Predictions of a model fitted to DFT for materials that may not exist

Formula  Symmetry  Functional  Result
ordered Sr₀.₇₅Ca₀.₂₅Rh₂  R3m  ML-r²SCAN  intraband plasma frequency 4.16 eV
monolayer PbI₂/In(101) interface  -  ML-r2SCAN+rVV10  work of separation without relaxation 0.26 J m-2